Estimated by a model fitted to DFT

wurtzite GaN, Ag_Ga substitutional defect directly beside a single N vacancy by ML-HSE06 -> complex binding energy for total charge -1 2.43 eV
zinc-blende GaAs, Al_Ga substitution paired with a Br atom occupying an As site by ML-HSE06 -> binding energy (positive if they attract) (Al_Ga(0) + Br_As(+2) → Al_Ga–Br_As(+2)) 0.07 eV
C in Fd-3m, Fe_i-H_i pair by surrogate HSE06 -> pair binding energy (Fe_i(0) + H_i(-1) → Fe_i–H_i(-1)) 1.47 eV
hexagonal La2O3, nearest-neighbor pair of Sn in place of one La atom and C substituting for O by ML-predicted HSE06 -> association energy for C_O(-2) + Sn_La(-1) → C_O–Sn_La(-3) 0.64 eV
ZrSiO4 in I41/amd, Mg_Zr substitutional defect as a nearest neighbour of the Co interstitial by ML-predicted HSE06 -> defect-pair binding energy for Mg_Zr(-1) + Co_i(+2) → Mg_Zr–Co_i(+1) 2.95 eV
α-quartz SiO2, Al on Si's site next to Ca on Si's site by ML-HSE06 -> association energy for Al_Si(-1) + Ca_Si(-2) → Al_Si–Ca_Si(-3) -1.99 eV
rhombohedral LaAlO3, first-neighbour pair formed by the P-on-O substitution and a vacancy left by a missing La atom by estimated HSE06 -> pair binding energy for a Fermi level at the conduction band's bottom 0 eV
beta-Ga2O3 in C2/m, F_i interstitial beside Cd at a Ga site by estimated HSE06 -> binding energy (positive if they attract) (Cd_Ga(0) + F_i(+1) → Cd_Ga–F_i(+1)) 0.5 eV
baddeleyite-type HfO2, nearest-neighbor pair of interstitial hydrogen and interstitial iron by estimated HSE06 -> pair binding energy at total charge -1 0.32 eV
molybdenite (MoS2) in P63/mmc, Hf on Mo's site next to In on Mo's site by estimated HSE06 -> charge-neutral pair binding energy 0.16 eV
litharge-type SnO, W at a site normally held by Sn and As substituting for O side by side by ML-estimated HSE06 -> binding energy evaluated at the conduction band's bottom 0.72 eV
4H-SiC, Te occupying one Si site as a nearest neighbour of substitutional Ti on the Si site by ML-HSE06 -> binding energy when E_F lies at the conduction band's bottom 0.5 eV
α-Al2O3, Ga replacing an Al atom next to In substituting for Al by surrogate HSE06 -> stabilization energy of the pair in Ga_Al(0) + In_Al(+1) → Ga_Al–In_Al(+1) 0.04 eV
monoclinic ZrO2, nearest-neighbor pair of interstitial H and Fe substituting for Zr by ML-predicted HSE06 -> pair binding energy at total charge -1 1 eV
quartz-type GeO2, vacancy of Ge next to a vacancy of Ge by ML-HSE06 -> energy lowering upon pairing, v_Ge(0) + v_Ge(0) → v_Ge–v_Ge(0) 2.2 eV
rutile SnO2, nearest-neighbor pair of Mg on the Sn site and an Al atom occupying a Sn site by ML-HSE06 -> binding energy (positive if they attract) (Al_Sn(0) + Mg_Sn(0) → Al_Sn–Mg_Sn(0)) 1.01 eV
zinc-blende InP in F-43m, single W atom replacing In immediately neighbouring a single H interstitial by surrogate HSE06 -> E_B (neutral) 1.1 eV
Ge-I, complex formed by vanadium in an interstitial position and the vacancy by ML-predicted hybrid DFT (HSE06) -> association energy (positive = bound) for Fermi energy at mid-gap 2.65 eV
silicon, Au_Si-Sn_Si complex by surrogate HSE06 -> binding energy for E_F pinned at the valence band's top 0.29 eV
bixbyite In2O3, Ca on In's site next to Zn on In's site by ML-predicted HSE06 -> binding energy (attraction positive) for Ca_In(0) + Zn_In(+1) → Ca_In–Zn_In(+1) 1.09 eV
zinc-blende SiGe, Mn_Ge-P_Si complex, an ordered alloy by ML-predicted HSE06 -> binding energy (positive if they attract) (Mn_Ge(0) + P_Si(+1) → Mn_Ge–P_Si(+1)) 0.45 eV
cubic BAs in F-43m, single F atom replacing As directly beside Be at a site normally held by B by surrogate HSE06 -> charge-conserving binding energy for Be_B(-1) + F_As(+1) → Be_B–F_As(0) 1.78 eV
zinc-blende ZnSe in F-43m, tantalum on the zinc site paired with a H_i interstitial by surrogate HSE06 -> binding energy (positive if they attract) (Ta_Zn(+1) + H_i(-1) → Ta_Zn–H_i(0)) 0.95 eV
crystalline InGaZnO4, with Ga and Zn ordered in rows, complex of Cd substituting for In and a Ga vacancy by ML-estimated HSE06 -> binding energy (Fermi level at the conduction band's bottom) -0.97 eV